Machine-learning estimates, not calculations

We ran estimated HSE06 hybrid DFT on silicon-vacancy-assisted migration of silicon-site hafnium in SiC (F-43m) (3C, q = +1) and found that its migration barrier is 6.28 eV.
When interstitial beryllium (Be_i) diffusion in BAs (F-43m) (zinc-blende, q = +2) is calculated with estimated r2SCAN meta-GGA, the migration barrier is 1.07 eV.
We ran ML-predicted HSE06 hybrid DFT on P migration by the vacancy mechanism in HfO2 (P21/c) (monoclinic, on O's site, paired with a vacancy of O, charge -1) and found that its migration barrier is 3.19 eV.
We ran ML-estimated r2SCAN meta-GGA on silicon-vacancy-assisted migration of silicon-site gallium in Si (Fd-3m) (diamond-cubic, q = -2) and found that its migration barrier is 1.21 eV.
When interstitial molybdenum (Mo_i) diffusion in TiO2 (P42/mnm) (rutile, q = +6) is calculated with surrogate r2SCAN meta-GGA, the migration barrier is 1.31 eV.
When interstitial niobium (Nb_i) diffusion in ZrO2 (P21/c) (monoclinic, q = +2) is calculated with ML-r2SCAN meta-GGA, the migration barrier is 2.55 eV.
When interstitial zinc (Zn_i) diffusion in Al2O3 (R-3c) (corundum, q = 0) is calculated with ML-estimated r2SCAN meta-GGA, the migration barrier is 1.42 eV.
We ran surrogate HSE06 hybrid DFT on interstitial iodine (I_i) diffusion in CdTe (F-43m) (zinc-blende, q = +3) and found that its migration barrier is 1.37 eV.